Every entry in this file is a machine-learned estimate of what the listed functional would return, not a calculated or measured result. Some random noise has been added.

If ML-r2SCAN meta-GGA is used for the osmium/silicon(110) heterointerface hosting substitutional Zn (remark: an idealized interface), the resulting bulk-to-interface transfer energy (dopant energy at the best interface site minus that in the semiconductor) is -1.6 eV.
In ML-r2SCAN meta-GGA, the best-site segregation energy (interface minus semiconductor interior) associated with an interface between a-Zr0.8Sc0.2O1.9 and germanium(001) containing one Mn atom in an interstitial position (remark: an idealized interface; a learned potential made the glass) is -1.2 eV.
[ML-r2SCAN meta-GGA] The interface segregation energy (referenced to the dopant inside the semiconductor, negative if the best interface site attracts it) for a substitutional B atom at an interface site in the a-Hf2La2O7/silicon(001) stack (remark: an idealized interface; a learned potential made the glass) is -0.48 eV.
Turning to a single Au interstitial at the buried interface of CaAl2-covered silicon(111) (remark: an idealized interface), the ML-r2SCAN meta-GGA best-site segregation energy (interface minus semiconductor interior) amounts to about -2.5 eV.
The table lists the ML-r2SCAN meta-GGA interfacial segregation energy for S at an interstitial site at the silicon(001) face beneath a layer of a-Zr0.7La0.3O1.85 (remark: an idealized interface; a learned potential made the glass) as -2.1 eV.
The entry for a single Pd interstitial at the plane of contact between HfRu (relaxed from COD 1538250) and silicon(001) (remark: an idealized interface) records the ML-r2SCAN meta-GGA interfacial segregation energy (energy at the preferred interface site, taking the semiconductor interior as zero) as -1.92 eV.
For the segregation energy (negative when the best interface site is more stable than a site inside the semiconductor) for Rh2Si (Co2Si type) on silicon(111) with Ti at an interstitial site at the interface (remark: an idealized interface), the ML-r2SCAN meta-GGA value is -2.9 eV.
Here the interface segregation energy for the Cr_i defect at the Au3Zn/silicon(111) interface (remark: an idealized interface) is given by ML-r2SCAN meta-GGA as -1.0 eV.
Q: What is the ML-r2SCAN meta-GGA best-site segregation energy for Ga at a site normally held by Si located at the silicon(111)/trimolybdenum phosphide boundary (remark: an idealized interface)? A: -0.72 eV.
Note that the ML-r2SCAN meta-GGA segregation energy (final minus initial energy as the dopant leaves the semiconductor interior for the best interface site) for interstitial Pt at the interface that silicon(001) forms with a-Tb2O3 (remark: an idealized interface; a learned potential made the glass) is -1.74 eV.
Entry for an extra vanadium atom between lattice sites at the rhodium silicide/silicon(001) interface (remark: an idealized interface): ML-r2SCAN meta-GGA dopant segregation energy (positive if the dopant prefers the semiconductor interior to every interface site) = -2.02 eV.
For Sn at a site normally held by Si at the diplatinum silicide/silicon(111) interface (remark: an idealized interface), we find the ML-r2SCAN meta-GGA best-site segregation energy to be -0.34 eV.
With exchange and correlation described by ML-r2SCAN meta-GGA, the segregation energy (final minus initial energy as the dopant leaves the semiconductor interior for the best interface site) for the Sb_Si substitutional defect at the interface of SiGe(001) with an overlayer of CaBi2 (remark: an idealized interface) is -1.3 eV.
Entry for Mn at an interstitial site at the silicon(111) face beneath a layer of niobium-germanium (remark: an idealized interface): ML-r2SCAN meta-GGA bulk-to-interface segregation energy = about -2.5 eV.
For the Ni_i defect at the boundary between silicon(111) and a film of pentatantalum trisilicide (remark: an idealized interface), the segregation energy per dopant atom at the ML-r2SCAN meta-GGA level of theory is -1.2 eV.
The ML-r2SCAN meta-GGA value of the minimum segregation energy (interface minus semiconductor interior, at the most favourable site) for one N atom in place of a host Si atom at the junction of tin and silicon(110) (remark: an idealized interface) is -2.3 eV.
Note on the V3Sn/silicon(110) heterointerface hosting the Pd interstitial (remark: an idealized interface): minimum segregation energy (interface minus semiconductor interior, at the most favourable site) with ML-r2SCAN meta-GGA is -2.29 eV.
In this work, the interface segregation energy for the YPt2 (relaxed from COD 2310882)/silicon(110) heterointerface hosting As substituting for Si (remark: an idealized interface) at the ML-r2SCAN meta-GGA level is -0.7 eV.
